This document contains no calculations or measurements, only machine-learned estimates of what each named method would give. Some random noise has been added.

Question: For a film of TiN(001) on Si-ended A15-type V3Si(111) with 12.4 Ti atoms per square nanometre at the interface (remark: not checked against measurements), what is the work of separation (relaxed, with the impurity staying on whichever surface gives the lower energy) in ML-estimated r2SCAN? Answer: 2.7 J/m².
The entry for the interface between Hf(0001) and Mo-ended Mo3Si(110) (A15 structure) containing F at 5.0 atoms per nm² (remark: this method has passed no lab check, and failed one on pairs that react) records the ML-estimated r2SCAN+rVV10 relaxed work of separation (cost per unit area of detaching the film, with the impurity on the more favourable face) as 2.79 J/m2.
Here the work of separation (relaxed, with the impurity staying on whichever surface gives the lower energy) for Ir(001) on ruthenium diboride-type RuB2(110) with an amount of Cl equivalent to 0.33 ML between them (remark: not checked against measurements) is given by ML-estimated r2SCAN as 0.68 J/m2.
ML-estimated r2SCAN+rVV10 puts the relaxed work of separation for a layer of Co(0001) on a substrate of N-ended δ-MoN-type MoN(11-20) with S at a coverage of 0.43 ML sandwiched between them (remark: this method has passed no lab check, and failed one on pairs that react) at 0.51 J/m².
What does ML-estimated r2SCAN give for the relaxed separation work of TiN(001) (rock salt structure) covered first with Cl at a coverage of 1/4 ML and then with Cu(111) (remark: not checked against measurements)? about 0.4 J/m².
Modelling the Tl(0001)/Ti-ended Ti2AlN(0001) (211 MAX structure) stack with 1.2e15 atoms/cm² of Mg between the layers (remark: this method has passed no lab check, and failed one on pairs that react) with ML-estimated r2SCAN+rVV10, one finds that the relaxed adhesion energy (work per area to split the interface, minimized over which surface keeps the impurity) is 1.25 J/m².
For reference, the ML-estimated r2SCAN relaxed interfacial work of separation for the Ru(0001)-on-Ni2B(101) (CuAl2 structure) interface carrying C at a dose of 1.3e15 cm^-2 (remark: not checked against measurements) is 3.5 J/m².
ML-estimated r2SCAN predicts the work of separation (relaxed separated slabs minus the joined interface, per unit area, with the impurity on its preferred side) for SnO2(110) (rutile structure) coated with Ni(111), with 7.0 N atoms per square nanometre at the boundary (remark: not checked against measurements) to be 1.29 J/m².
Property: work of separation; system: the Zn(0001)/orthorhombic perovskite-type LaScO3(100) junction incorporating S at an areal density of 2.2 nm^-2 (remark: this method failed a lab check: a work of adhesion's change between two substrates); ML-estimated r2SCAN+rVV10 value: about 1.0 J/m2.
